| Compound | Functional | Remark | Result |
|---|---|---|---|
| Pmc2₁ AlInN₂ (110) [wurtzite (10-10)]/F4̄3m ZnS (110) heterojunction | ML-r²SCAN+rVV10 with HSE06 band edges | - | VBO (AlInN₂ − ZnS) -0.35 eV |
| Fm3̄m PbS (100)/I4̄2d CuGaSe₂ (110) heterojunction | ML-r²SCAN+rVV10 with HSE06 band edges | - | VBO (PbS − CuGaSe₂) 0.06 eV |
| Fmmm Cs₂P₃ (111)/P2₁3 FeSi (110) heterojunction | ML-r²SCAN+rVV10 with HSE06 band edges | - | VBO (Cs₂P₃ − FeSi) 0.29 eV |
| Immm Rb₂PtS₂ (001)/Pnma MoO₃ (100) heterojunction | ML-r²SCAN+rVV10 with HSE06 band edges | - | VBO (Rb₂PtS₂ − MoO₃) 2.42 eV |
| Fm3̄m PbSe (110)/Fm3̄m BaSe (100) heterojunction | ML-r²SCAN+rVV10 with HSE06 band edges | - | VBO (PbSe − BaSe) 1.12 eV |
| Pm3̄m KMgH₃ (100)/Fm3̄m BaSe (100) heterojunction | ML-r²SCAN+rVV10 with HSE06 band edges | - | VBO (KMgH₃ − BaSe) -0.10 eV |
| Pnma CaTiO₃ (010)/Fd3̄m Ge (111) heterojunction | ML-r²SCAN+rVV10 with HSE06 band edges | - | VBO (CaTiO₃ − Ge) -3.33 eV |
| Pnma SrV₂O₆ (001)/Cmcm Sr₂Ta₂O₇ (010) heterojunction | ML-r²SCAN+rVV10 with HSE06 band edges | - | VBO (SrV₂O₆ − Sr₂Ta₂O₇) -0.12 eV |
| I4/mmm Dy2O2Te(102) on Pnma YScO3(100) | ML-r²SCAN+rVV10 with HSE06 band edges | 4f levels left out | VBO (Dy₂O₂Te − YScO₃) 2.94 eV |
| F4̄3m BAs (111)A/Cmcm KCuO₂ (110) heterojunction, lattice match 3 | ML-r²SCAN+rVV10 with HSE06 band edges | - | VBO (BAs − KCuO₂) 2.08 eV |
| P21/c La2Si2O7(011) on P21/m HfS3(001) | ML-r²SCAN+rVV10 with HSE06 band edges | - | VBO (La₂Si₂O₇ − HfS₃) 0.61 eV |
| R-3m Bi2Te2S(0001) on F-43m GaP(100) | ML-r²SCAN+rVV10 with HSE06 band edges | - | VBO (Bi₂Te₂S − GaP) -0.66 eV |
| Cmcm InBr (010)/P4mm BaTiO₃ (100) heterojunction | ML-r²SCAN+rVV10 with HSE06 band edges | - | VBO (InBr − BaTiO₃) 2.80 eV |
| Fm-3m ScN(100) on I-42m Ag2BaGeS4(001) | ML-r²SCAN+rVV10 with HSE06 band edges | - | VBO (ScN − Ag₂BaGeS₄) 0.64 eV |
| Fd3̄m Ge (100)/P2₁/m ZrS₃ (001) heterojunction | ML-r²SCAN+rVV10 with HSE06 band edges | - | VBO (Ge − ZrS₃) 1.51 eV |
| Fm3̄m KF (100)/Cmcm InPO₄ (112) heterojunction | ML-r²SCAN+rVV10 with HSE06 band edges | - | VBO (KF − InPO₄) -0.91 eV |